Surrogate-model predictions

[ML-predicted r²SCAN+rVV10] R-3m LiPb(11-20) on Fm-3m PbS(110) (remark: this method failed a lab check: work of separation): W_sep = 0.82 J m-2
[ML-predicted r²SCAN+rVV10] ThRh3(100) deposited on Ca3WO6(001) (remark: this method failed a lab check: work of separation): W_sep = 2.11 J m-2
[ML-predicted r²SCAN+rVV10] Pm-3m MgAu(110) on Fm-3m YB12(111): W_sep = 2.69 J m-2
[ML-predicted r²SCAN+rVV10] PtAl(110) deposited on Cu3NbSe4(110) (remark: this method failed a lab check: work of separation): W_sep = 1.25 J m-2
[ML-predicted r²SCAN+rVV10] Cu(100) deposited on LuIr2(111): W_sep = 3.63 J m-2
[ML-predicted r²SCAN+rVV10] Ti3InN(100) deposited on Ti2N(110): W_sep = 4.13 J m-2
[ML-predicted r²SCAN+rVV10] Nb4O5(100) deposited on NaHF2(01-12) (remark: this method failed a lab check: work of separation): W_sep = 1.14 J m-2
[ML-predicted r²SCAN+rVV10] I4/mcm CoSn2(110) on Pm-3m ThTe(100): W_sep = 3.36 J m-2
[ML-predicted r²SCAN+rVV10] TmMg(100) deposited on NdCd(110): W_sep = 2.03 J m-2
[ML-predicted r²SCAN+rVV10] Ru(0001) deposited on NdOCl(001) (remark: this method failed a lab check: work of separation): W_sep = 0.65 J m-2
[ML-predicted r²SCAN+rVV10] WP2(021) deposited on Ir3Si(110): W_sep = 4.31 J m-2
[ML-predicted r²SCAN+rVV10] Pt2Ge3(201) deposited on MgBr2(0001) (remark: this method failed a lab check: work of separation): W_sep = 0.25 J m-2
[ML-predicted r²SCAN+rVV10] In(101)/MoB(110) (α-MoB structure) stack (remark: this method has passed no lab check, and failed one on pairs that react): W_sep = 2.04 J m-2
[ML-predicted r²SCAN+rVV10] NbAu2(11-20) deposited on ScTe(10-10): W_sep = 1.36 J m-2
[ML-predicted r²SCAN+rVV10] I4/mcm Mo2B(001) on P4/nmm ZrS(001): W_sep = 3.02 J m-2
[ML-predicted r²SCAN+rVV10] ThSe(100) deposited on Lu2Si2O7(110) (remark: this method failed a lab check: work of separation): W_sep = 0.81 J m-2